Predictions of a model fitted to DFT (not first-principles results)

We ran ML-r2SCAN+rVV10 on the (21-30) surface of AgBr [P63/mmc] and found that its specific surface energy is 0.25 J m⁻².
We ran ML-r²SCAN on the (201) surface of Sc3Ni5Mo2 [P4/mbm] and found that its specific surface energy is 1.97 J m⁻².
When a tetragonal Cu<sub>2</sub>BeSnTe<sub>4</sub>(110) slab [No. 82] is calculated with ML-r2SCAN+rVV10, the specific surface energy is 0.59 J m⁻².
When the (100) surface of LiGd3W3SiO16 [P-4] is calculated with ML-r²SCAN, the specific surface energy is 1.01 J m⁻².
We ran ML-r²SCAN on the (001) surface of Li2Sr3Te2F4 [I4/mmm] and found that its specific surface energy is 0.42 J m⁻².
When a monoclinic Pt<sub>3</sub>Bi<sub>4</sub>(010) slab [No. 12] is calculated with ML-r2SCAN+rVV10, the specific surface energy is 0.78 J m⁻².
When the (10-1) surface of Sr3ZnY2MgTi5O18 [P21/m] is calculated with ML-r²SCAN, the specific surface energy is 1.23 J m⁻².
We ran ML-GGA-PBEsol on a monoclinic IrTlMo(10-1) slab [No. 8] and found that its specific surface energy is 1.22 J m⁻².